Surrogate-model predictions

{"compound": "wurtzite ZnO", "system": "Ni in interstitial configuration in charge state 0", "method": "estimated HSE06", "migration barrier [eV]": 0.71}
{"compound": "monoclinic HfO2", "system": "+1 state of N substituting O and migrating via a O vacancy", "method": "ML-predicted r2SCAN", "energy barrier for diffusion (excluding formation) [eV]": 2.27}
{"compound": "GaN", "space_group": "P63mc", "system": "phosphorus migration by the vacancy mechanism, wurtzite, on Ga's site, paired with a vacancy of Ga, charge -1", "method": "ML-HSE06", "long-range migration barrier [eV]": 3.23}
{"compound": "Sc2O3", "space_group": "Ia-3", "system": "Ni_Sc-V_Sc pair, q = -4, bixbyite", "method": "estimated HSE06", "migration energy [eV]": 2.2}